Estimates, from a fitted model

ML-estimated zero-frequency dielectric constant
N0.81O0.16Sc0.7V0.3: 22.1
La2CdSnO6: 19.3
CaFI: 8.3
Lu2O7Ru2: 17.1
LaMg4FeSn3O13: 15.3
BaB3H3S7: 6.9
La2SmGaO6: 22.9
MnIF: 8.2